ML estimates for possibly hypothetical materials (not calculations).

ML-DFT (r2SCAN) predicts that Au2ScSr (Fm-3m) has a lowest plasmon excitation energy of 10.6 eV.

ML-r2SCAN+rVV10 predicts that La14YSn3Te7Ir7 (Cmcm) has a lowest plasmon excitation energy of 12.6 eV.